Machine-learning estimates, not calculations

trigonal Ta₂C(011̄1)/t-HfO₂(101) stack / surrogate r²SCAN+rVV10 (remark: this method failed a lab check: work of separation) / work of separation 1.83 J/m²
Fd-3m LaRu2(100) on Pm-3m Po(100) / surrogate r²SCAN+rVV10 / work of separation 2.21 J/m²
I4/mmm MoSi2(001) on Fm-3m RbCl(100) / surrogate r²SCAN+rVV10 (remark: this method failed a lab check: work of separation) / work of separation 0.39 J/m²
delafossite PtCoO₂(0001)/orthorhombic Ag₃AsS₄(010) stack / surrogate r²SCAN+rVV10 (remark: this method failed a lab check: work of separation) / work of separation 2.99 J/m²
B2 YbIn(110)/rhombohedral Ga₂O₃(011̄2) stack / surrogate r²SCAN+rVV10 (remark: this method failed a lab check: work of separation) / work of separation 1.92 J/m²
Pm-3m CsPbF3(110) on P63/mmc YSF(0001) / surrogate r²SCAN+rVV10 / work of separation 0.83 J/m²
orthorhombic Pd₇Se₄(010)/rhombohedral ZnPdF₆(011̄2) stack / surrogate r²SCAN+rVV10 (remark: this method failed a lab check: work of separation) / work of separation 1.09 J/m²
rutile-type RuO₂(110)/cubic InAs(100) stack / surrogate r²SCAN+rVV10 (remark: this method failed a lab check: work of separation) / work of separation 1.53 J/m²
cubic CdSe(110)/orthorhombic CaCl₂(110) stack / surrogate r²SCAN+rVV10 / work of separation 0.32 J/m²
tetragonal RbAlF₄(100)/scheelite-type CaZnF₄(101) stack / surrogate r²SCAN+rVV10 / work of separation 0.86 J/m²
tetragonal Si₃Ge(112) [diamond structure (110)]/orthorhombic P(010) stack / surrogate r²SCAN+rVV10 / work of separation 0.64 J/m²
tetragonal ZnGeP₂(110)/cubic C(110) stack / surrogate r²SCAN+rVV10 / work of separation 2.38 J/m²
Al3Sc(111) on ZnWO4(010) (wolframite structure) / surrogate r²SCAN+rVV10 (remark: this method failed a lab check: a work of adhesion's change between two substrates) / work of separation 1.28 J/m²
cubic NiMnSb(100)/cubic perovskite KTaO₃(100) stack / surrogate r²SCAN+rVV10 (remark: this method failed a lab check: work of separation) / work of separation 1.05 J/m²
cubic YIr₂(111)/cubic ZrO₂(111) stack / surrogate r²SCAN+rVV10 (remark: this method failed a lab check: work of separation) / work of separation 1.96 J/m²
P42/nmc Nb4O5(100) on C2/m CuAl(001) / surrogate r²SCAN+rVV10 / work of separation 2.83 J/m²